Surrogate-model predictions

CuPd(110) deposited on N-terminated MoN(11−20) (δ-MoN type); estimated r2SCAN+rVV10 (remark: this method has passed no lab check, and failed one on pairs that react); work of separation 2.01 J/m²
TmTl(111) [Pm-3m]/Li(110) [Im-3m]; estimated r2SCAN+rVV10; work of separation 1.57 J/m²
P4/mmm CuAu(101) on Pnma SrCaSi(100); estimated r2SCAN+rVV10 (remark: this method failed a lab check: work of separation); work of separation 1.69 J/m²
CoPt(100) [P4/mmm]/MoC(10-10) [P-6m2]; estimated r2SCAN+rVV10; work of separation 4.33 J/m²
WP2(021) [Cmc2_1]/AlGaN2(010) [Pmc2_1] [wurtzite (10-10)]; estimated r2SCAN+rVV10 (remark: this method failed a lab check: work of separation); work of separation 1.83 J/m²
CuPd(110) deposited on SrMoO3(110) (cubic perovskite type); estimated r2SCAN+rVV10 (remark: this method has passed no lab check, and failed one on pairs that react); work of separation 1.67 J/m²
ScGe(111) [Cmcm]/HoHg(111) [Pm-3m]; estimated r2SCAN+rVV10; work of separation 2.01 J/m²
Co(0001) deposited on O-terminated PtCoO2(0001) (delafossite type); estimated r2SCAN+rVV10 (remark: this method has passed no lab check, and failed one on pairs that react); work of separation 3.39 J/m²
TaSi2(0001) [P6_422]/BiF3(101) [Pnma]; estimated r2SCAN+rVV10 (remark: this method failed a lab check: work of separation); work of separation 1.26 J/m²
Bi2GeO5(110) [Cmc2_1]/ZrGeTe4(010) [Cmc2_1]; estimated r2SCAN+rVV10; work of separation 0.33 J/m²
NbSb2(20-1) [C2/m]/NbPd3(112) [I4/mmm]; estimated r2SCAN+rVV10; work of separation 2.64 J/m²
Ni3Sn4(20-1) [C2/m]/CoGa(110) [Pm-3m]; estimated r2SCAN+rVV10; work of separation 2.54 J/m²
MoN(10-11) [P6_3mc]/Al(111) [Fm-3m]; estimated r2SCAN+rVV10; work of separation 2.75 J/m²
ErMg(110) [Pm-3m]/Pb(111) [Fm-3m]; estimated r2SCAN+rVV10; work of separation 1.73 J/m²
TaAs2(10-1) [C2/m]/Na2O(111) [Fm-3m]; estimated r2SCAN+rVV10 (remark: this method failed a lab check: work of separation); work of separation 0.44 J/m²
PtIn2(110) [Fm-3m]/CdCN2(01-12) [R-3m]; estimated r2SCAN+rVV10 (remark: this method failed a lab check: work of separation); work of separation 0.68 J/m²
Sr(0001) [P6_3/mmc]/Zr5Te6(11-20) [P-3m1]; estimated r2SCAN+rVV10; work of separation 1.44 J/m²
Al(111) deposited on HfSi(210) (FeB type); estimated r2SCAN+rVV10 (remark: this method has passed no lab check, and failed one on pairs that react); work of separation 2.3 J/m²
Pm-3m HfIr3(111) on P63/mmc Ta2GaC(0001); estimated r2SCAN+rVV10; work of separation 5.98 J/m²
Ba3MgNb2O9(10-12) [P-3m1]/GeTe(100) [Fm-3m]; estimated r2SCAN+rVV10; work of separation 0.74 J/m²
Fm-3m CaTe(100) on P-4m2 HgCdTe2(112) [zincblende (110)]; estimated r2SCAN+rVV10; work of separation 0.25 J/m²
ZnSiO3(110) [C2/c]/Si(110) [Fd-3m]; estimated r2SCAN+rVV10; work of separation 1.54 J/m²
VIr3(111) [Pm-3m]/FePt(001) [P4/mmm]; estimated r2SCAN+rVV10; work of separation 5.22 J/m²
Ho(10-10) [P6_3/mmc]/NdCd(111) [Pm-3m]; estimated r2SCAN+rVV10; work of separation 2.31 J/m²
ScNbO4(010) [P2/c]/CaSO4(010) [Cmcm]; estimated r2SCAN+rVV10; work of separation 0.8 J/m²
V(110) on TiSi-ended Ti5Si3(0001) (Mn5Si3 structure); estimated r2SCAN+rVV10 (remark: this method has passed no lab check, and failed one on pairs that react); work of separation 4.47 J/m²
Pnma LaCrO3(001) on Pnma YAlO3(001); estimated r2SCAN+rVV10; work of separation 3.51 J/m²
Nb3B4(001) [Immm]/LuNiSb(110) [F-43m]; estimated r2SCAN+rVV10 (remark: this method failed a lab check: work of separation); work of separation 2.95 J/m²
Os(0001) deposited on YVO4(110) (zircon type); estimated r2SCAN+rVV10 (remark: this method failed a lab check: a work of adhesion's change between two substrates); work of separation 1.08 J/m²
NbRh3(100) [Pm-3m]/YSi2(101) [I4_1/amd]; estimated r2SCAN+rVV10; work of separation 4.7 J/m²
Mo(110) deposited on Sr-terminated SrVO3(001) (cubic perovskite type); estimated r2SCAN+rVV10 (remark: this method has passed no lab check, and failed one on pairs that react); work of separation 1.19 J/m²
Hf2Si(001) [I4/mcm]/HfN(100) [Fm-3m]; estimated r2SCAN+rVV10; work of separation 3.37 J/m²